Estimates, from a fitted model

For each compound: ML-estimated high-frequency permittivity; ML-estimated Debye θ [K]; ML-estimated formation enthalpy [eV atom⁻¹]; ML-estimated average atomic volume [Å³ per atom]
Rb₀.₀₂Cs₀.₉₈F: 2.17 172 -2.87 27.2
MgSi₀.₄Ge₀.₆P₂: 7.9 409 -0.46 21.4
Pr₀.₁La₀.₉N [Fm3̄m, No. 225]: 9.7 353 -1.57 18.39
Rb₃LuF₆: 1.94 231 -3.53 20.3
BMoCoO₆: 4.02 415 -1.93 11.84
K₁.₈Rb₀.₂Te: 3.36 152 -1.21 44.5
CeNaZnAs₂: 10.7 250 -0.95 23.7
ScI3: 4.79 134 -1.40 38.3
Y₂MnMoIrS₈: 8.2 280 -1.32 20.5
Hf₀.₉Y₀.₁O₁.₉: 4.39 456 -3.87 11.62
MgSiCl6: 3.01 250 -1.72 23.3
RhBr₃ (rhodium bromide): 6.1 164 -0.59 25.5
MnPdF₆: 3.46 308 -2.06 12.61
Ba2CuCl2O2: 4.36 263 -2.42 20.1
Pr₂CdO₄: 4.46 340 -2.99 15.53
NdTeAu: 14.9 200 -1.16 26.6
Nd₂Te₃CrO₁₂ [Pnma, No. 62]: 4.14 366 -2.17 13.46
Cu₀.₀₀₄Ag₀.₀₀₆Bi₂Se₃: 22.0 174 -0.29 28.5